Machine-learning estimates, not calculations

Crystal & Theory & Work of separation [J/m²] \\
\hline
WC-type ZrTe(101̄0)/cubic LaCd(110) stack & estimated r2SCAN+rVV10 & 1.44 \\